README: all listed values are machine-learned estimates of what the stated method would give and should not be cited as calculations or measurements. Some random noise has been added.

ML-predicted HSE predicts the binding energy (positive if they attract) (between neutral defects) for a Si substitutional paired with an interstitial W atom in α-germanium to be about 0.4 eV.
Property: cumulative binding energy; system: a complex of one vacancy and one Zn and three Al on adjoining lattice sites in Si (remark: all defects neutral); ML-predicted HSE value: 5.4 eV.
Turning to a single Mg atom replacing Si at the buried interface of HfRh (relaxed from COD 1522742)-covered Si(111) (remark: an idealized interface), the ML-predicted r²SCAN segregation energy (negative when the best interface site is more stable than a site inside the semiconductor) amounts to -3.1 eV.
Based on ML-predicted HSE, the binding energy E_b (neutral pair from neutral constituents, isolated defects minus complex) for F on Si's site next to Sr on Si's site in zinc-blende SiGe (F-43m, an ordered alloy) is estimated at 2.7 eV.
Checked the ML-predicted r²SCAN minimum segregation energy (interface minus semiconductor interior, at the most favourable site) for a substitutional Te atom at the plane of contact between Zr0.9Y0.1O1.95 and Si(001) (remark: an idealized interface; a learned potential made the glass) and got about -0.9 eV.
Our ML-predicted r²SCAN estimate of the minimum segregation energy (interface minus semiconductor interior, at the most favourable site) for the Cu_i defect at the plane of contact between Eu and Si(001) (remark: an idealized interface) is -3.7 eV.
At the ML-predicted r²SCAN level, the interface segregation energy for the Y2Au/SiGe(110) interface with one Cl atom in an interstitial position (remark: an idealized interface) is -3.9 eV.
[ML-predicted r²SCAN] The relaxed film-substrate work of separation for Pt(001) deposited over O at 0.56 monolayer coverage on HfO2(-111) (baddeleyite type) (remark: not checked against measurements) is 0.7 J m-2.
If ML-predicted HSE is used for the complex formed by substitutional strontium and substitutional gallium in diamond cubic silicon (Fd-3m), the resulting pair binding energy (neutral defects, > 0 is attractive) is 1.2 eV.
The complex binding energy for neutral pair from neutral constituents (isolated defects minus complex) that ML-predicted HSE assigns to the complex formed by Ca on a lattice site and Na in an interstitial position (Ca(Si)–Na(i)) in silicon (Si) is 2.2 eV.
In ML-predicted HSE, the vacancy-dopant cluster binding energy (amount by which the neutral cluster lies below all its isolated neutral parts) associated with a vacancy with one Ga and one Zn on neighbouring lattice sites in diamond-cubic germanium (Fd-3m, #227) is about 1.8 eV.
For Be on a host lattice site at the boundary between SiGe(001) and a film of ScGa2 (remark: an idealized interface), the interface segregation energy (lowest-energy interface site minus semiconductor bulk site) expected from ML-predicted r²SCAN is about -0.9 eV.
In this work, the binding energy Eb for neutral pair from neutral constituents (positive means attraction) for Au on Ge's site next to Cu on Si's site in zinc-blende SiGe (F-43m, an ordered alloy) at the ML-predicted HSE level is about 0.9 eV.
At the ML-predicted r²SCAN level, the interface segregation energy (lowest-energy interface site minus semiconductor bulk site) for an extra W atom between lattice sites placed at the NbH2-on-Si(110) interface (remark: an idealized interface) is -2.4 eV.
In ML-predicted r²SCAN, the interfacial segregation energy associated with the Ti_i defect sitting between the Ta5Sb4 (relaxed from COD 2008329) film and the Ge(111) surface (remark: an idealized interface) is -2.7 eV.
The ML-predicted r2SCAN+rVV10 functional places the film-substrate work of separation (including relaxation, with the impurity remaining on the surface where it is more stable) for Al2O3(0001) (corundum type) coated with Zn(0001), with B at a coverage of 0.31 ML at the boundary (remark: this method failed a lab check: a work of adhesion's change between two substrates) at 1.1 J m-2.
Within the ML-predicted HSE approximation, the binding energy (positive if they attract) (between neutral defects) for the (Nᵢ–F_{Ge}) defect complex in zinc-blende Si₀.₅Ge₀.₅ (F4̄3m, an ordered alloy) takes the value about 3.6 eV.
For Ga on a host lattice site at the Si(110) face beneath a layer of Cr3Si (remark: an idealized interface), the interfacial segregation energy at the ML-predicted r²SCAN level of theory is -0.8 eV.
